VTa3P4Se16 (space group No. 147), 300 K
functional: ML-r2SCAN+rVV10
isotopically pure lattice thermal conductivity: 2.1 W/(m K)

Y6OIn2 (space group P-62m), (10-10) surface
functional: ML-r2SCAN
surface energy σ: 1.0 J m⁻²

a-(ZrO2)0.497(HfO2)0.347(Nb2O5)0.156
functional: ML-r2SCAN with HSE06's shift
remark: a learned potential made the glass; this method failed a lab check
estimated optical band gap (Tauc): 4.4 eV

In2SiSe3 (space group No. 11), (100) slab
functional: an ML model of the study of adsorption in HSE06 (starting from r2SCAN+rVV10's structures)
energy of sulfur adsorption with the Heyd–Scuseria–Ernzerhof (HSE06) functional: 0.7 eV